compound & space group & method & electron effective mass [m_e] \\
\hline
trigonal Be$_6$Si$_5$O$_{12}$ & P-3m1 & ML-r2SCAN meta-GGA & 0.84 \\
monoclinic KZnAlS$_3$ & Cc & ML-r2SCAN meta-GGA & 0.31 \\
triclinic C$_{14}$H$_{12}$CdN$_8$O$_2$ & P-1 & ML-r2SCAN+rVV10 & 7.7 \\
rhombohedral AgAsO$_3$ & R-3 & ML-r2SCAN+rVV10 & 0.28 \\